1. rhombohedral Li₄YPu₃S₈ [R3̄m, #166], neutral vacancy on the plutonium sublattice, Pu-rich growth conditions: ML-r2SCAN formation energy 4.71 eV
2. cubic BaMoO₄ (barium molybdate) [Ia3̄d, #230], neutral vacancy on the oxygen sublattice, O-rich growth conditions: ML-r2SCAN formation energy 5.04 eV
3. AlIn3Fe2Te3O6 [C2], neutral O vacancy, O-rich: ML-r²SCANh formation energy 3.95 eV
4. tetragonal Al₃V₁₆Zn₆Te₃O₄₅ [P4mm, #99], neutral vacancy on the aluminum sublattice, Al-rich growth conditions: ML-r²SCAN+U formation energy 6.18 eV
5. Ba4Sr8Ca [R-3m], neutral Ba vacancy, Ba-rich: ML-r2SCAN formation energy 0.97 eV
6. trigonal ThMn₃S₈ [P3̄m1, #164], neutral vacancy on the sulfur sublattice, S-rich growth conditions: ML-r²SCAN+D4 formation energy 1.07 eV
7. tetragonal Sr₂La₄Bi₃N₂ [I4/mmm, #139], neutral vacancy on the nitrogen sublattice, N-rich growth conditions: ML-r²SCAN+rVV10 formation energy 3.17 eV
8. orthorhombic Ta₃GeTe₆ [Pnma, #62], neutral vacancy on the tellurium sublattice, Te-rich growth conditions: ML-r²SCAN+rVV10 formation energy 2.54 eV
9. monoclinic Mg₃Se₂SO₉ [C2/c, #15], neutral vacancy on the oxygen sublattice, O-rich growth conditions: ML-r²SCAN+rVV10 formation energy 2.95 eV
10. monoclinic Ca₂Ga₂Si [C2/m, #12], neutral vacancy on the silicon sublattice, Si-rich growth conditions: ML-r2SCAN formation energy 1.70 eV
11. MnPdF6 [Fm-3m], neutral F vacancy, F-rich: ML-r²SCAN+U formation energy 2.93 eV
12. cubic Y₄IrSr [F4̄3m, #216], neutral vacancy on the yttrium sublattice, Y-rich growth conditions: ML-r2SCAN formation energy 1.70 eV
13. GdVO4 [I41/amd], neutral V vacancy, V-rich: ML-r2SCAN formation energy 13.67 eV
14. orthorhombic Hf₉Zr₄N₁₁ [Pmna, #53], neutral vacancy on the nitrogen sublattice, N-rich growth conditions: ML-r2SCAN formation energy 2.57 eV
15. tetragonal In₄SbS₃ [I4/mmm, #139], neutral vacancy on the indium sublattice, In-rich growth conditions: ML-r²SCAN+rVV10 formation energy 0.06 eV
16. Fe2Co13 [P-1], neutral Co vacancy, Co-rich: ML-r2SCAN formation energy 1.69 eV
17. monoclinic Ca₃MgN₂ [C2/m, #12], neutral vacancy on the nitrogen sublattice, N-rich growth conditions: ML-r²SCAN+rVV10 formation energy 2.88 eV
18. monoclinic LiCr₃₇Te₃₆ [Pm, #6], neutral vacancy on the chromium sublattice, Cr-rich growth conditions: ML-r2SCAN formation energy -0.16 eV
19. orthorhombic MgGaAlO₄ [Imma, #74], neutral vacancy on the gallium sublattice, Ga-rich growth conditions: ML-r2SCAN formation energy 10.16 eV
20. tetragonal Zr₄NbC₄ [I4/m, #87], neutral vacancy on the carbon sublattice, C-rich growth conditions: ML-r2SCAN formation energy 1.76 eV
21. CoMoSbO6 [P21212], neutral Co vacancy, Co-rich: ML-r²SCAN+U+rVV10 formation energy 4.30 eV
22. monoclinic RbAg₂Te₂ [P2₁/m, #11], neutral vacancy on the tellurium sublattice, Te-rich growth conditions: ML-r²SCAN+rVV10 formation energy 0.98 eV
23. tetragonal CuAlS₂ (copper aluminum disulfide) [I4̄2d, #122], neutral vacancy on the copper sublattice, Cu-rich growth conditions: ML-r2SCAN formation energy 0.61 eV
24. tetragonal MnCr₂O₄ (manganese chromite) [P422, #89], neutral vacancy on the oxygen sublattice, O-rich growth conditions: ML-r2SCAN formation energy 5.40 eV